formula, symmetry, case, method, remark, result
InN/In0.25Al0.1875Ga0.5625N on Mg0.375Zn0.625O(0001), -, -, ML-HSE06 + SOC, this method failed a lab check, electron barrier from the first layer into the second 0.92 eV
Al2 Be1 O4, "Fd-3m, #227", zinc interstitial defect (Zn_i), "an ML model of the study of a defect (r²SCAN, against HSE06's band edges)", further charges may be stable, "defect's formation energy in mid-gap, under the growth that favours it 5.36 eV"
Ac2 Ni2 O5, "C2/m, #12", -, ML-r2SCAN, -, hole mass 2.36 m_e
lead (110)/1L antimony telluride contact, -, -, ML-r²SCAN+rVV10 with HSE06 band edges, this method failed a lab check, electron barrier -0.25 eV
B2 N2 Si1 Zr4(11-28) surface, "P-6m2, #187", -, ML-r2SCAN, -, surface energy 2.07 J/m²
Fm-3m potassium iodide (100)/Fd-3m zinc thioaluminate (100), -, -, ML-r²SCAN+rVV10 with HSE06 band edges, -, valence offset (film less substrate) 0.96 eV
Cu2Ta2O7, P-1, at 300 K, ML-r²SCAN+U, -, isotopically pure lattice thermal conductivity 4.8 W/(m K)
lead (111) in contact with lithium tantalate (11−20), -, -, ML-r²SCAN+rVV10, this method failed a lab check, work of separation 0.40 J/m²
"a-AlTaYOxNy (Al:Ta:Y = 83:9:8, O:N = 70:30)", -, -, ML-HSE06, a learned potential made the glass, estimated gap with tail states 3.98 eV
In0.6875Ga0.3125As/In0.25Al0.75As0.75P0.25 on InAs(001), -, -, ML-HSE06 + SOC, this method failed a lab check, electron barrier from the first layer into the second 0.86 eV
Ce2 O3 Th1, "Immm, #71", -, ML-r2SCAN, -, bulk modulus 125 GPa
Na2GeO2(OF)2·4H2O, "P-1, #2", vacancy on the fluorine sublattice (VF), ML-r²SCAN+rVV10 with HSE06 band edges, further charges may be stable, transition level above valence band (0/-1) 4.37 eV
K2 N2 O3 S1 Sn1, "R-3c, #167", oxygen-on-tin antisite (OSn), ML-r²SCAN with HSE06 band edges, further charges may be stable, transition level above valence band (+1/0) 1.01 eV
Ba3 O1 Sn1, "Pm-3m, #221", -, ML-HSE06 with spin-orbit coupling, -, estimated band gap 0.00 eV
"Si1−xGex (x = 0.78125)/Si0.8125Ge0.0625Sn0.125 interface, pseudomorphic on GaAs(001)", -, -, ML-HSE06 + SOC, this method failed a lab check, hole barrier from the first layer into the second 0.25 eV
B6 Co21 Ga2, "Fm-3m, #225", -, ML-r2SCAN, without LO-TO splitting, highest zone-center phonon frequency 575 cm⁻¹
Mg11V6Ni3Po3O26, P-1, -, ML-r²SCAN+U, without LO-TO splitting, highest zone-center phonon frequency 699 cm⁻¹
Sr5Bi2O2, C2/m, "Sr migration by the interstitial mechanism, charge: 1, path: the easiest", ML-HSE06 on a learned potential's paths, -, migration barrier 0.50 eV
Fe3Ga contact on O-terminated diamond (110), -, -, ML-r2SCAN, -, interface energy 0.83 J/m²
"KTaxNb1−xO3 (x = 0.5)/lead zirconate interface, pseudomorphic on SrHf0.25Ti0.75O3(001)", -, -, an ML model of a dielectric-dependent hybrid + SOC, this method failed a lab check, electron barrier from the first layer into the second 0.89 eV
As1 Cu1 Na2 Se4, "Cc, #9", -, ML-r²SCAN+U, -, bulk modulus 25.9 GPa
Er1 Eu3 O9 Y2, "P222_1, #17", -, ML-r2SCAN, -, electronic permittivity 4.37
pentatungsten trisilicide contact on silicon (001), -, -, ML-r2SCAN, -, interface energy 1.54 J/m²
Ag1 Cu3 P8, "P2_1/c, #14", -, ML-r2SCAN, -, mean linear thermal expansion at 300 K 12.3 ppm/K